Estimated by a model fitted to DFT

According to ML-estimated HSE06, a S(O)-Sc(Sn) pair in rutile SnO2 has an association energy (energy cost of separating the pair) for neutral defects of 1.02 eV.
According to surrogate HSE06, an Ag(C)-Sc(C) pair in cubic diamond (C) has an association energy (energy cost of separating the pair) for neutral defects of 6.27 eV.
According to estimated HSE06, Sr on Ge's site next to Te on Ge's site in diamond-cubic Ge (Fd-3m) has an association energy (energy cost of separating the pair) for neutral defects of 2.35 eV.
At the ML-estimated HSE06 level, a N(O)-F(i) pair in anatase (TiO2) shows an association energy (energy cost of separating the pair) for Fermi level at the host's own trapped hole's level of -1.41 eV.
According to surrogate HSE06, an As(Si)-B(Si) pair in alpha-quartz SiO2 (P3_221) has an association energy (energy cost of separating the pair) for EF at the CBM of -0.58 eV.
According to ML-predicted HSE06, F on As's site next to S on As's site in zinc-blende GaAs (F-43m) has an association energy (energy cost of separating the pair) for (F(As)–S(As))³⁺ from F(As)²⁺ + S(As)⁺ of -0.31 eV.
At the ML-HSE06 level, a B(Hf)-F(O) pair in monoclinic HfO2 shows an association energy (energy cost of separating the pair) for EF at the CBM of 1.22 eV.
According to estimated HSE06, Li on Ga's site next to interstitial Mn in beta-Ga2O3 (C2/m) has an association energy (energy cost of separating the pair) for (Li(Ga)–Mn(i))²⁺ from Li(Ga)⁰ + Mn(i)²⁺ of 2.95 eV.
According to surrogate HSE06, a Be(Al)-Ga(Al) pair in AlAs has an association energy (energy cost of separating the pair) for neutral defects of 0.01 eV.
At the ML-predicted HSE06 level, Ti on Ge's site next to Zr on Ge's site in rutile GeO2 (P42/mnm) shows an association energy (energy cost of separating the pair) for EF at the VBM of 0.09 eV.
According to ML-predicted HSE06, a Fe(Cd)-I(Te) pair in CdTe has an association energy (energy cost of separating the pair) for (Fe(Cd)–I(Te))⁺ from Fe(Cd)⁰ + I(Te)⁺ of 0.22 eV.
According to ML-estimated HSE06, Br on N's site next to interstitial N in wurtzite AlN (P63mc) has an association energy (energy cost of separating the pair) for (Br(N)–N(i))⁻ from Br(N)⁰ + N(i)⁻ of 2.43 eV.
At the estimated HSE06 level, a Mg(Ce)-N(i) pair in ceria (CeO2) (Fm-3m) shows an association energy (energy cost of separating the pair) for (Mg(Ce)–N(i))⁺ from Mg(Ce)²⁻ + N(i)³⁺ of 2.42 eV.
At the ML-HSE06 level, a F(C)-F(C) pair in 4H-SiC shows an association energy (energy cost of separating the pair) for neutral defects of 2.36 eV.
At the ML-estimated HSE06 level, a Mg(Si)-H(i) pair in zircon (ZrSiO4) shows an association energy (energy cost of separating the pair) for (Mg(Si)–H(i))⁻ from Mg(Si)²⁻ + H(i)⁺ of 1.41 eV.
According to surrogate HSE06, a Zn(Ga)-C(i) pair in GaN has an association energy (energy cost of separating the pair) for EF at midgap of 1.35 eV.